# Learned estimates of DFT results for real and hypothetical materials

[ML-GW (G0W0 from HSE06)] AgSr2AlO4 (space group I-42m, No. 121): estimated fundamental gap including spin–orbit effects = 4.02 eV
[ML-r2SCAN] La2FeIr3 (space group P4/nmm, No. 129): estimated fundamental gap including spin–orbit effects = 0.00 eV
[ML-HSE06] CsKPtSe2 (space group Imm2): estimated fundamental gap including spin–orbit effects = 2.00 eV
[ML-r2SCAN] Zn2Fe2OSe3 (space group P-4m2, No. 115): estimated fundamental gap including spin–orbit effects = 0.32 eV
[ML-HSE06] Gd2IH5 (space group Pm, No. 6): estimated fundamental gap including spin–orbit effects = 2.47 eV
[ML-r2SCAN+U] Th3CoAg6F26 (space group C2/m, No. 12): estimated fundamental gap including spin–orbit effects = 0.05 eV
[ML-r2SCAN+rVV10] Cs6I2Ge3 (space group C2/m, No. 12): estimated fundamental gap including spin–orbit effects = 0.69 eV
[ML-HSE06] AgAuSc2O4 (space group P2/c, No. 13): estimated fundamental gap including spin–orbit effects = 2.87 eV
[ML-HSE06] C2H6N6O2 (space group Cc, No. 9): estimated fundamental gap including spin–orbit effects = 4.13 eV
[ML-r2SCAN] CaZnPt2Si2 (space group P-3m1, No. 164): estimated fundamental gap including spin–orbit effects = 0.00 eV
[ML-r2SCAN+rVV10] TePb2S3 (space group P3m1): estimated fundamental gap including spin–orbit effects = 0.16 eV
[ML-HSE06] C26H34F4NOPSn (space group P1, No. 1): estimated fundamental gap including spin–orbit effects = 4.73 eV
[ML-r2SCAN] Ba2Pd6GaSi (space group C2/m): estimated fundamental gap including spin–orbit effects = 0.01 eV
[ML-r2SCAN] SrScIr2Zn2 (space group P-3m1): estimated fundamental gap including spin–orbit effects = 0.00 eV
[ML-HSE06] C14H23NOSi (space group P-1, No. 2): estimated fundamental gap including spin–orbit effects = 4.73 eV
[ML-r2SCAN] In8PtY2 (space group C2/m): estimated fundamental gap including spin–orbit effects = 0.00 eV
[ML-HSE06] Rb3Pd2Se3I6Br4 (space group P21/m, No. 11): estimated fundamental gap including spin–orbit effects = 1.07 eV
[ML-HSE06] K2TeBr8 (space group Imm2, No. 44): estimated fundamental gap including spin–orbit effects = 1.71 eV
[ML-r2SCAN] Al3Sn14Ru6Pt5 (space group I4mm, No. 107): estimated fundamental gap including spin–orbit effects = 0.00 eV
[ML-HSE06] Ca4V2WO12 (space group R-3, No. 148): estimated fundamental gap including spin–orbit effects = 3.70 eV
[ML-HSE06] Ru4H10N4O6 (space group P21/c): estimated fundamental gap including spin–orbit effects = 1.44 eV
[ML-GW (G0W0 from r2SCAN)] SrSc2(SeO3)4 (space group P-1): estimated fundamental gap including spin–orbit effects = 6.84 eV
[ML-GW (G0W0 from r2SCAN)] ScIn2CrS6 (space group R3): estimated fundamental gap including spin–orbit effects = 2.23 eV
[ML-r2SCAN] Ba5YPt4 (space group C2/m, No. 12): estimated fundamental gap including spin–orbit effects = 0.00 eV
[ML-r2SCAN] TaRh3 (space group Pm-3m, No. 221): estimated fundamental gap including spin–orbit effects = 0.00 eV
[ML-r2SCAN+rVV10] Rb3Mg3Sc2Bi5Te15 (space group P21/m, No. 11): estimated fundamental gap including spin–orbit effects = 0.63 eV
[ML-r2SCAN+U] YInWO6 (space group P21, No. 4): estimated fundamental gap including spin–orbit effects = 3.46 eV
[ML-HSE06] Na2LiPaTe4 (space group P-6): estimated fundamental gap including spin–orbit effects = 1.23 eV
[ML-HSE06] MgInAlTeS3 (space group P1, No. 1): estimated fundamental gap including spin–orbit effects = 2.79 eV
[ML-HSE06] Cs3Pb4O8(TeO3)2Cl (space group Cm, No. 8): estimated fundamental gap including spin–orbit effects = 3.17 eV
[ML-r2SCAN] Ca2Au7Sc (space group P-4m2, No. 115): estimated fundamental gap including spin–orbit effects = 0.00 eV
[ML-HSE06] CaYAl3O7 (space group Cmm2): estimated fundamental gap including spin–orbit effects = 6.01 eV